Approximate values: calculated results with some random noise added.

The approximate DFT-r2SCAN number for the segregation energy per defect of a (10-11) grain boundary in Ru with O in hole 2 and O in hole 3 is -2.0 eV.
For reference, the approximate DFT-r2SCAN segregation energy per defect for the S-doped Cu Σ27(115) grain boundary (interstitial site 1 + open substitutional site, 2× cell) is -1.03 eV.
As for a (10-15) grain boundary in Ru with S in hole 2, the segregation energy per defect with approximate HSE06 (Ansatz, on a learned potential's structure, mesh ang: 32) comes out at about -2.4 eV.
For a system consisting of a Σ13(134) grain boundary in Ir with C at interstitial site 3, F at the roomy substitutional site and O at the tight substitutional site, the approximate r2SCAN (Ansatz, on a learned potential's structure, mesh ang: 24) segregation energy per defect is -1.42 eV.
The short answer is that the approximate r2SCAN (Ansatz, on a learned potential's structure, grain ang: 14, mesh ang: 67, relaxed ang: 9) segregation energy per defect for a Σ5 twist (100) grain boundary in Cu with its roomy atom taken out is -0.8 eV.
